Task: estimate the ML-DFT-r2SCAN result for amorphous Ti47Pb23In21Bi9 oxide (remark: a learned potential made the glass).
Answer: static k value 24.8

Task: estimate the ML-r2SCAN+rVV10 result for bilayer MnAs2Te4 (remark: this method failed a lab check).
Answer: work of separation 0.332 J m-2